1. Bi2S2BrF [Pmm2, no. 25]: ML-r²SCAN+rVV10 estimated least direct gap with spin-orbit coupling 1.08 eV